Formula & Theory & Remark & Conduction band offset (Er$_{0.5}$Ga$_{0.5}$O$_{0.91}$N$_{0.39}$ minus GaN) [eV] \\
\hline
GaN channel with an a-Er$_{0.5}$Ga$_{0.5}$O$_{0.91}$N$_{0.39}$ dielectric & ML-r2SCAN with hybrid band edges & a learned potential made the glass; this method failed a lab check; 4f levels left out & 0.67 \\